the junction between Zn$_{0.6875}$Cd$_{0.3125}$Se and Al$_{0.375}$Ga$_{0.625}$As grown on ZnTe(001) was studied in ML-HSE06+SOC (remark: this method failed a lab check), where its VBO (Zn$_{0.6875}$Cd$_{0.3125}$Se relative to Al$_{0.375}$Ga$_{0.625}$As) equals -0.74 eV. Within ML-r²SCAN, LaAu2Si5 (Immm) is found to have a Drude plasma energy ħΩ_p of 4.45 eV. Within ML-r²SCAN+U+rVV10, CrI$_3$ (C2/m) (calculated at 300 K) is found to have an isotopically pure κ$_{ph}$ of 2.62 W m-1 K-1. (Zr$_{0.69}$Te$_{0.31}$)O$_2$ glass was studied in ML-r²SCAN+rVV10 (remark: a learned potential made the glass), where its formation energy equals -2.85 eV atom⁻¹. a-ZrO$_2$ with a crystalline WZn overlayer was studied in ML-r²SCAN (remark: a learned potential made the glass), where its work of separation W$_{sep}$ without relaxation equals 2.49 J/m^2. the hcp Lu(0001)/antifluorite Be$_2$C(111) interface was studied in ML-r²SCAN+rVV10 (remark: this method failed a lab check), where its separation work equals 1.89 J/m^2. the rhombohedral GeTe(11-20)/orthorhombic Ca$_2$Ga$_2$O$_5$(010) interface was studied in ML-r²SCAN+rVV10 with HSE06 band edges, where its VBO (GeTe relative to Ca$_2$Ga$_2$O$_5$) equals 3.09 eV. Within ML-r²SCAN with HSE06's shift, silicon aluminum titanium zirconium oxide glass (Si$_{0.51}$Al$_{0.25}$Ti$_{0.16}$Zr$_{0.08}$O$_{1.875}$) (remark: a learned potential made the glass; this method failed a lab check) is found to have a predicted band gap energy by the Tauc method of 4.57 eV.